Surrogate-model predictions

formula  method  remark  work of separation [J/m²]
CsPbCl$_3$(110) on CaTiO$_3$(010)  estimated r²SCAN+rVV10  -  0.5
Os(0001) on BaPd(010)  estimated r²SCAN+rVV10  -  1.7
Ba$_2$CaWO$_6$(110) on ScPO$_4$(110)  estimated r²SCAN+rVV10  -  1
P63/mmc Ru(10-11) on Pnma BaCO3(101)  estimated r²SCAN+rVV10  this method failed a lab check: work of separation  0.8
K$_2$Te(111) on BaSnO$_3$(100)  estimated r²SCAN+rVV10  -  0.8
Zr$_3$GeO$_8$(001) on AlF$_3$(01$\bar{1}$2)  estimated r²SCAN+rVV10  -  1.4
C40-structured VSi$_2$(11$\bar{2}$1) covered by Ta(110)  estimated r²SCAN+rVV10  this method has passed no lab check, and failed one on pairs that react  4.3
R-3m RbPrSe2(0001) on P-3m1 CaCd2P2(0001)  estimated r²SCAN+rVV10  -  0.4